Machine-learning estimates, not calculations

Task: estimate the ML-predicted r2SCAN+rVV10 result for Mo5Si3 (110) [I4/mcm] on a NbIr (101) [P4/mmm] substrate.
Answer: work of separation 4.45 J/m²

Q: What does ML-predicted r2SCAN+rVV10 give for ZnAl2O4 (100) [Fd-3m] on a Ba3V2O8 (01-15) [R-3m] substrate?
A: The work of separation is 1.45 J/m².

Task: estimate the ML-predicted r2SCAN+rVV10 result for Fm-3m NdSe(100) on Cmcm InI(010) (remark: this method failed a lab check: work of separation).
Answer: work of separation 0.75 J/m²

Task: estimate the ML-predicted r2SCAN+rVV10 result for P6/mmm YGa2(0001) on P6/mmm HfB2(0001).
Answer: work of separation 4.12 J/m²

Task: estimate the ML-predicted r2SCAN+rVV10 result for Ru (10-10) [P63/mmc] on a FeNi (100) [P4/mmm] substrate.
Answer: work of separation 4.83 J/m²

Q: What does ML-predicted r2SCAN+rVV10 give for TaB2 (0001) [P6/mmm] on a K (110) [Im-3m] substrate?
A: The work of separation is 1.45 J/m².

Task: estimate the ML-predicted r2SCAN+rVV10 result for TiH2 (101) [I4/mmm] on a MnPt (101) [P4/mmm] substrate.
Answer: work of separation 2.77 J/m²

Q: What does ML-predicted r2SCAN+rVV10 give for Sc (0001)/CoSi (110) (remark: this method has passed no lab check, and failed one on pairs that react)?
A: The work of separation is 3.63 J/m².